Calculated results with some random noise added

{"compound": "diamond cubic Si", "system": "As on Si's site next to interstitial Si", "method": "approximate HSE06", "remark": "As_Si–Si_i(-1) has rearranged away from the named sites", "stabilization energy of the pair in As_Si(+1) + Si_i(-1) + e⁻ → As_Si–Si_i(-1) [eV]": 1.53}
{"compound": "wurtzite GaN", "space_group": "P63mc", "system": "N interstitial in the first coordination shell of a single Al atom replacing Ga", "method": "approximate HSE06", "binding energy (positive if they attract) (Al_Ga(0) + N_i(+2) → Al_Ga–N_i(+2)) [eV]": 0.36}
{"compound": "monoclinic HfO2", "system": "Lu on Hf's site next to Mg on Hf's site", "method": "approximate HSE06", "remark": "the host may rearrange around Lu_Hf–Mg_Hf(-1)", "(-1/-3) level measured from the valence band maximum [eV]": 1.52}